Surrogate-model predictions

[ML-predicted r2SCAN+rVV10] Ni₃Si(110)/InNbO₄(010) interface (remark: this method failed a lab check: work of separation): interface separation energy = 2.02 J m-2
[ML-predicted r2SCAN+rVV10] P63/mmc Dy(0001) on P212121 BeO2H2(101) (remark: this method failed a lab check: work of separation): interface separation energy = 1.2 J m-2